To the reader: each result here is what a machine-learned model estimates the named functional would give, not a calculation or measurement. Some random noise has been added.

This section concerns one W atom in an interstitial position at the interface between Mo$_{3}$Si and SiGe (110) (remark: an idealized interface), whose segregation energy (negative when the best interface site is more stable than a site inside the semiconductor) in ML-DFT (r2SCAN) is -1.9 eV.
For YPt$_{2}$ on Si (001) with substitutional Se on the Si site at the interface (remark: an idealized interface), we find the ML-DFT (r2SCAN) segregation energy per dopant atom to be -1.77 eV.
We consider a single Pd interstitial at the boundary between Si (110) and a film of Sn (white tin) (remark: an idealized interface), for which the ML-DFT (r2SCAN) interfacial segregation energy is -1.6 eV.
For V$_{3}$Ir on Si (001) with the Fe_i defect at the interface (remark: an idealized interface), the ML-DFT (r2SCAN) interfacial segregation energy is -3.0 eV.
In the ML-DFT (r2SCAN) description of C substituting for Si at an interface site in the In/Si (110) stack (remark: an idealized interface), the segregation energy (energy change on moving the dopant from inside the semiconductor to its most stable interface site) is about -0.62 eV.
For the Ni interstitial in the interfacial region of Ni$_{2}$In (relaxed from COD 7063465)/Ge (110) (remark: an idealized interface), ML-DFT (r2SCAN) gives the dopant segregation energy (best interface site relative to the semiconductor interior, negative if the interface is preferred) as -1.8 eV.
Turning to the Sc/SiGe (001) interface with one S atom in place of a host Si atom (remark: an idealized interface), the ML-DFT (r2SCAN) segregation energy (energy change on moving the dopant from inside the semiconductor to its most stable interface site) amounts to -3.1 eV.
Property: minimum segregation energy (interface minus semiconductor interior, at the most favourable site); system: an extra Mn atom between lattice sites in the interfacial region of a-Al$_{2}$Si$_{2}$O$_{7}$/Ge (001) (remark: an idealized interface; a learned potential made the glass); ML-DFT (r2SCAN) value: -2.32 eV.
The ML-DFT (r2SCAN) number for the interface segregation energy of Hf at an interstitial site in the interfacial region of TiNi$_{2}$Ga (relaxed from COD 1522461)/SiGe (001) (remark: an idealized interface) is -3.7 eV.
The ML-DFT (r2SCAN) functional places the interface segregation energy (lowest-energy interface site minus semiconductor bulk site) for substitutional S at the plane of contact between RhGe and Si (001) (remark: an idealized interface) at -1.9 eV.
Note that the ML-DFT (r2SCAN) interface segregation energy (lowest-energy interface site minus semiconductor bulk site) for a single Te atom replacing Si at the interface between Cr and SiGe (110) (remark: an idealized interface) is -1.7 eV.
Modelling interstitial Au at the boundary between Ge (111) and a film of BaSi (relaxed from COD 2311051) (remark: an idealized interface) with ML-DFT (r2SCAN), one finds that the dopant segregation energy (best interface site relative to the semiconductor interior, negative if the interface is preferred) is -2.9 eV.
